Rough figures, taken from calculations and perturbed at random

approximate r2SCAN meta-GGA predicts that K migration by the interstitial mechanism in SiO2 [P3221] (α-quartz, charge +1) has a migration barrier along [0 0 1] of 0.45 eV.
approximate HSE06 hybrid DFT gives the Si–F complex (Si_In–F_i) in bixbyite In2O3 (remark: Si_In–F_i(0) is lower with its parts further apart; Si_In–F_i can rearrange into a lower defect; F_i can rearrange into a lower defect) an Eb for (Si_In-F_i)^0 from Si_In^+1 + F_i^-1 (energy released on pairing) of 0.76 eV.